Crystal & Symmetry & System & Method & Remark & Result \\
\hline
ordered In$_{0.75}$Al$_{0.25}$P & P$\bar{4}$3m & Mg atom occupying an Al lattice site & ML-DD-RSH-CAM & further charges may be stable & (0/-) defect level above the top of the valence band 0.07 eV \\
Ca$_{0.5}$Pb$_{0.5}$Zr$_{0.5}$Hf$_{0.5}$O$_3$–BaZrO$_3$ heterointerface grown on Ba$_{0.5}$Sr$_{0.5}$ZrO$_3$(001) & - & - & an ML model of a dielectric-dependent hybrid with spin–orbit coupling & this method failed a lab check & valence band offset (Ca$_{0.5}$Pb$_{0.5}$Zr$_{0.5}$Hf$_{0.5}$O$_3$ relative to BaZrO$_3$) 1.16 eV \\